GaAlN2 (Pmc2_1), N_Ga; ML-DD-RSH-CAM (remark: further charges may be stable); (0/−) CTL above the VBM 2.95 eV
yttrium nitride (YN) (Fm-3m), Ca_Y; ML-DFT-HSE06 (remark: further charges may be stable); (0/−) CTL above the VBM 0.00 eV
Sr2ZnS3 (Pnma), Li_Sr; ML-r2SCAN with HSE06 band edges (remark: further charges may be stable); (0/−) CTL above the VBM 0.55 eV
Mg2SnSiAs4 (I-4), Co on Sn's site; ML-r2SCAN with HSE06 band edges (remark: further charges may be stable); (0/−) CTL above the VBM 0.67 eV
Hg2SiS4 (Pnma), Li_Hg; ML-r2SCAN with HSE06 band edges (remark: further charges may be stable); (0/−) CTL above the VBM 0.28 eV
CdZnTe2 (P-4m2), Cd vacancy; ML-DFT-HSE06 (remark: further charges may be stable); (0/−) CTL above the VBM 0.35 eV
CsSnSe3 (P-1), Ga_Se; ML-DFT-HSE06 (remark: further charges may be stable); (0/−) CTL above the VBM 1.59 eV
barium hexafluorotitanate (BaTiF6) (R-3m), Al_Ti; ML-DD-RSH-CAM (remark: further charges may be stable); (0/−) CTL above the VBM 4.00 eV
CsRaAs (F-43m), V_As; ML-DD-RSH-CAM (remark: further charges may be stable); (0/−) CTL above the VBM 1.90 eV
Cu2HgSiTe3Se (Cm), N_Te; ML-r2SCAN+rVV10 with HSE06 band edges (remark: further charges may be stable); (0/−) CTL above the VBM 0.00 eV
Si2SeS3 (Cm), N_S; ML-r2SCAN+rVV10 with HSE06 band edges (remark: further charges may be stable); (0/−) CTL above the VBM 1.36 eV
Be5Te3S2 (I-4m2), Te vacancy; ML-r2SCAN with HSE06 band edges (remark: further charges may be stable); (0/−) CTL above the VBM 2.15 eV
La5O2NS4 (C2/m), C_O; ML-DFT-HSE06 (remark: further charges may be stable); (0/−) CTL above the VBM 1.14 eV
CaMg3SiN4 (I4_1/a), C_N; ML-DD-RSH-CAM (remark: further charges may be stable); (0/−) CTL above the VBM 2.19 eV
Rb3SmSb2 (Ia-3), vanadium at the Sm position; ML-DFT-HSE06 (remark: further charges may be stable; 4f levels left out); (0/−) CTL above the VBM 1.28 eV
Sr3As4 (Fdd2), S_As; ML-DFT-HSE06 (remark: further charges may be stable); (0/−) CTL above the VBM 0.73 eV
CaSi2O5 (P-1), Zn on Si's site; ML-DFT-HSE06 (remark: further charges may be stable); (0/−) CTL above the VBM 1.08 eV
Li8N2Te (I4_1md), C_N; ML-r2SCAN with HSE06 band edges (remark: further charges may be stable); (0/−) CTL above the VBM 1.97 eV
Mg2C3 (C2/m), As on C's site; ML-r2SCAN with HSE06 band edges (remark: further charges may be stable); (0/−) CTL above the VBM 1.48 eV
Ra3(VO4)2 (R-3m), O_i; ML-DD-RSH-CAM (remark: further charges may be stable); (0/−) CTL above the VBM 4.27 eV
Sr3Al2S6 (C2/c), Al_i; ML-r2SCAN with HSE06 band edges (remark: further charges may be stable); (0/−) CTL above the VBM 3.19 eV
AsS (Pbcn), N on S's site; ML-DFT-HSE06 (remark: further charges may be stable); (0/−) CTL above the VBM 0.13 eV
silicon carbide (SiC) (F-43m), B_C; ML-DFT-r2SCAN (remark: further charges may be stable); (0/−) CTL above the VBM 0.72 eV
Mg6CuNi4SbO14 (Cm), Cu_Sb; ML-DFT-HSE06 (remark: further charges may be stable); (0/−) CTL above the VBM 0.43 eV
Cu2CdHfSe2S2 (C2), N_S; ML-DFT-HSE06 (remark: further charges may be stable); (0/−) CTL above the VBM 0.35 eV
Gd2Si4O11 (P-1), Gd_Si; ML-DD-RSH-CAM (remark: further charges may be stable); (0/−) CTL above the VBM 2.98 eV
Sr2Bi (I-42d), vanadium at the Bi position; ML-DFT-HSE06 (remark: further charges may be stable); (0/−) CTL above the VBM 0.36 eV
Li6NBr3 (Ibca), C_N; ML-r2SCAN with HSE06 band edges (remark: further charges may be stable); (0/−) CTL above the VBM 2.65 eV
Sr2ZnPdO5 (Cmc2_1), Cr_Pd; ML-DD-RSH-CAM (remark: further charges may be stable); (0/−) CTL above the VBM 1.42 eV
Ag3TeSeNO2 (P-1), N vacancy; ML-DFT-HSE06 (remark: further charges may be stable); (0/−) CTL above the VBM 0.92 eV
Ga4GeSb2Te (I-42m), N_Te; ML-DFT-HSE06 (remark: further charges may be stable); (0/−) CTL above the VBM 0.00 eV
MgCd3Se4 (I-42m), Cd on Se's site; ML-DFT-HSE06 (remark: further charges may be stable); (0/−) CTL above the VBM 2.34 eV